In3Hf/HfSiO4 gate stack by ML-DFT (r2SCAN) (remark: a learned potential made the glass) => unrelaxed work of separation 0.44 J/m²